{"formula": "4H-SiC(000-1) contacted by Yb3Si5", "xc": "ML-r2SCAN with HSE06 band edges", "remark": "this method failed a lab check", "n-type Schottky barrier height [eV]": 2.16}
{"formula": "ZrNi2Si2 on CdSe(0001)", "xc": "ML-r2SCAN with HSE06 band edges", "remark": "this method failed a lab check", "n-type Schottky barrier height [eV]": -0.40}